At the ML-HSEsol level, Sn₃Nb₂Y₂Ba₂O₁₆ (C2/c) shows a static dielectric constant of 21.
According to ML-r2SCAN and r2SCAN+rVV10, Sr2OTe (P4/nmm) has a static dielectric constant of 12.
At the ML-DFT-r2SCAN level, SrCaMgF₆ (P312) shows a static dielectric constant of 7.
At the ML-DFT-r2SCAN level, GaTh₂P₅S₃O₁₅ (Imma) shows a static dielectric constant of 9.